(1-32) ZnFeSn2O6 surface [P1] / ML-r²SCAN+U / surface formation energy 1.08 J m⁻²
LaCu3O6 [Imma], (121) surface / ML-r2SCAN / surface formation energy 0.83 J m⁻²
(0001) BaAl10O16 surface [R3m] / ML-r²SCAN+rVV10 / surface formation energy 1.58 J m⁻²
(150) Hf3AgN surface [Cmcm] / ML-r2SCAN / surface formation energy 1.98 J m⁻²